# Approximate values from a learned model (not simulated directly)

[ML-r2SCAN] orthorhombic CdMnInS4 (Imma): K0 = 73 GPa